Estimates for ideal, clean interfaces

Formula	Functional	Remark	Work of interfacial separation [J/m²]
monoclinic ZnV2O6(001) grown on orthorhombic AlTaO4(010)	ML-r2SCAN+rVV10	-	1.62
P213 RhSi(110) on Pm-3m LaMg(110)	ML-r2SCAN+rVV10	-	2.8
P-3m1 Ta2C(0001) on R3c BiAlO3(11-20)	ML-r2SCAN+rVV10	this method failed a lab check: work of separation	3.81
hexagonal WB2(0001) grown on orthorhombic RuGa2(111)	ML-r2SCAN+rVV10	this method failed a lab check: work of separation	3.66
AlB2-type YbSi2(10-11) grown on cubic ScSe(100)	ML-r2SCAN+rVV10	-	1.14
cubic Fe(111) grown on fcc Cu(110)	ML-r2SCAN+rVV10	-	3.96
monoclinic TaSb2(001) grown on cubic Mg2Ge(110)	ML-r2SCAN+rVV10	this method failed a lab check: work of separation	1.76
hexagonal Cr2AlC(10-10) grown on cubic YSb(100)	ML-r2SCAN+rVV10	-	1.33
trigonal MgI2(0001) grown on orthorhombic RuGa2(001)	ML-r2SCAN+rVV10	-	0.37
hexagonal Re(0001) grown on CsCl-type YbIn(111)	ML-r2SCAN+rVV10	-	2.88
hexagonal PdTe(10-10) grown on tetragonal Bi2O2Se(103)	ML-r2SCAN+rVV10	this method failed a lab check: work of separation	0.42
cubic Pd3Sn(100) grown on cubic ZrRh3(100)	ML-r2SCAN+rVV10	-	4.94
P-3m1 Co2AlSi2(01-11) on P63/mmc La(0001)	ML-r2SCAN+rVV10	-	2.72
Im-3m Li(110) on P63/mmc InSe(0001)	ML-r2SCAN+rVV10	this method failed a lab check: work of separation	1.13
orthorhombic Na3AgO2(011) grown on tetragonal Sr2TiO4(110)	ML-r2SCAN+rVV10	-	1.06
P-3m1 BaMg2Sb2(10-11) on R-3m BaSiF6(11-20)	ML-r2SCAN+rVV10	-	0.37
trigonal NiTe2(0001) grown on orthorhombic Sr2Sn(001)	ML-r2SCAN+rVV10	this method failed a lab check: work of separation	1.15
P63/mmc Dy(10-11) on Fm-3m Mg2Ge(110)	ML-r2SCAN+rVV10	this method failed a lab check: work of separation	1.81
pyrite-type PdAs2(100) grown on cubic Fe(100)	ML-r2SCAN+rVV10	-	2.76
L12 ScRh3(100) grown on orthorhombic ScGe2(010)	ML-r2SCAN+rVV10	-	5.14
hexagonal Pr(0001) grown on hexagonal LiPd(0001)	ML-r2SCAN+rVV10	-	2.98
delafossite PtCoO2(0001) grown on cubic Rb2S(111)	ML-r2SCAN+rVV10	this method failed a lab check: work of separation	1.18
P6/mmm YB2(10-11) on Pm-3m MgAg(100)	ML-r2SCAN+rVV10	-	2.14
R-3m Sb(01-15) on R-3m SrSn2As2(0001)	ML-r2SCAN+rVV10	-	0.39